Values estimated by a neural network for known or invented materials.

We ran ML-r2SCAN+rVV10 with HSE06 band edges on Si(110) [Fd$\bar{3}$m] on top of Ge$_4$As$_2$Te$_7$(0001) [R$\bar{3}$m] and found that its valence offset (film less substrate) is -0.55 eV.
We ran ML-r2SCAN+rVV10 on AgMg(110) on Sc2O3(110) (bixbyite structure) (remark: this method failed a lab check) and found that its work of separation is 1.03 J/m².
When Li3YEr6Cr2Se15 (Pnnm) (at 300 K) is calculated with ML-r2SCAN meta-GGA, the isotopically pure lattice thermal conductivity is 1.56 W/(m K).
When CsSiNH4F14 (P1) is calculated with ML-HSE06 hybrid DFT, the electronic permittivity is 1.86.
We ran ML-r2SCAN+U on the (110) surface of Li2FeScSi4O12 (C2) and found that its surface energy is 1.00 J/m2.
We ran ML-r2SCAN meta-GGA on Ca2LaGa2BiTe4Se4 (P-1) and found that its bulk modulus is 30.7 GPa.
When Fe$_{22}$Ni$_{17}$Y$_{61}$ amorphous alloy is calculated with ML-r2SCAN meta-GGA (remark: a learned potential made the glass), the formation energy is 0.05 eV/atom.
We ran ML-r2SCAN meta-GGA on a dilute Ru solute in Au (Fm-3m) and found that its heat of solution from its element is 1.41 eV.
When Ag$_9$Zn$_{12}$Al$_{28}$Sc$_6$ (P2/m, monoclinic) is calculated with ML-r2SCAN meta-GGA, the energy of formation is -0.21 eV/atom.
We ran ML-r2SCAN+rVV10 on Fm-3m SrF2(111) on P4/nmm LaSF(001) (remark: this method failed a lab check) and found that its work of separation is 0.74 J/m².
When N on Se's site in WSeS (P-6m2) (in the growth that favours it most) is calculated with ML-r2SCAN+rVV10 with HSE06 band edges (remark: further charges may be stable), the formation energy with Fermi level in mid gap is 1.03 eV.
We ran ML-r2SCAN meta-GGA on RhAu$_4$Ag$_7$ (C2/m, monoclinic) and found that its energy of formation is 0.00 eV/atom.
We ran ML-r2SCAN meta-GGA on the (10-14) surface of Ba2Sr3 (R-3m) and found that its work function is 2.41 eV.
We ran an ML model of a dielectric-dependent hybrid with spin–orbit coupling on NaTaO3/BiAl0.25Sc0.75O3 on LaAlO3(001) (remark: this method failed a lab check) and found that its hole barrier from the first layer into the second is -1.45 eV.
We ran ML-r2SCAN+rVV10 with HSE06 band edges on I-42d ZnSnP2(110) on P4mm BaTiO3(100) and found that its valence offset (film less substrate) is 2.19 eV.
We ran ML-r2SCAN meta-GGA on the AlP(001)/VRh$_3$ interface and found that its interface energy is 0.29 J/m².
We ran ML-r2SCAN meta-GGA on the (101) facet of HfTa$_3$ (P4/mmm, tetragonal) and found that its surface energy is 2.44 J/m2.
When antisite lanthanum on the thallium sublattice in LaTlTe$_2$ (P6$_3$/mmc, hexagonal) (defect formation energy minimized over growth conditions) is calculated with ML-r2SCAN+rVV10 with HSE06 band edges (remark: further charges may be stable), the formation energy with Fermi level in mid gap is 1.28 eV.
We ran ML-r2SCAN meta-GGA on the crystalline HfTl–a-HfO$_2$ interface (remark: a learned potential made the glass) and found that its unrelaxed work of separation is 2.59 J/m².
When the (001) facet of AlF$_3$ (P2$_1$/m, monoclinic) (from the bulk band edges) is calculated with ML-HSE06 hybrid DFT, the ionization energy is 12.06 eV.
We ran ML-r2SCAN+U+rVV10 on CrInF$_4$ (C2/m, monoclinic) and found that its mean electron mass is 2.18 m_e.
When the (112) surface of Ir2CoNi (P2/m) is calculated with ML-r2SCAN meta-GGA, the surface energy is 2.27 J/m2.
We ran ML-r2SCAN meta-GGA on amorphous As69Sc31 oxide (remark: a learned potential made the glass) and found that its estimated gap with tail states is 3.56 eV.
We ran ML-HSE06 with spin–orbit coupling on the junction between In$_{0.75}$Al$_{0.25}$As and In$_{0.125}$Al$_{0.375}$Ga$_{0.5}$As$_{0.75}$Sb$_{0.25}$, (001) orientation, at the in-plane lattice constant of Al$_{0.5625}$Ga$_{0.4375}$P (remark: this method failed a lab check) and found that its hole barrier from the first layer into the second is -0.15 eV.